Surrogate-model predictions

[surrogate r²SCAN+rVV10] fcc Rh(110) deposited on bcc Mo(110): W_sep = 5.39 J/m2